1. Cr9La4Sc2Si12 (space group Pmmm, no. 47), (0 0 1)-oriented surface: ML-r2SCAN electron work function 3.00 eV
2. Ni2P2Ru2Se5V2 (space group Cmcm, no. 63), (1 3 0)-oriented surface: ML-r2SCAN+rVV10 electron work function 5.06 eV
3. Bi2CdSr (space group I4/mmm, no. 139), (1 0 5)-oriented surface: ML-r2SCAN+rVV10 electron work function 3.64 eV
4. Hf5N4O (space group Immm, no. 71), (1 0 5)-oriented surface: ML-r2SCAN electron work function 2.24 eV